* orthorhombic Y11Ir4Tl9 [Cmmm, orthorhombic], (100) surface plane: ML-r²SCAN vacuum work function 3.24 eV
* tetragonal KNaIn2Te4 [P4/mcc, tetragonal], at 300 K: ML-r2SCAN+rVV10 isotopically pure lattice thermal conductivity 1.07 W/m-K
* hexagonal Sc5C3N [P6_3mc, hexagonal], hydrogen at an interstitial site, in the growth that favours it most: ML-r2SCAN with HSE06 band edges (remark: further charges may be stable) energy of defect formation with the Fermi level at the gap centre 0.11 eV
* NiSi2(111) contact to 1L GeS: ML-r2SCAN+rVV10 work of separation without relaxation 1.08 J/m2